Surrogate-model predictions

Formula	Space group	System	Functional	Remark	Transition level below conduction band (0/-1) [eV]
diamond cubic silicon	Fd3̄m, no. 227	Cu–C defect pair (Cuᵢ–Cᵢ)	ML-estimated HSE	shallow levels aren't counted	0.34
wurtzite gallium nitride	P6₃mc, no. 186	Ni–Ba defect pair (Ni_Ga–Ba_Ga)	ML-predicted HSE	shallow levels aren't counted	2.06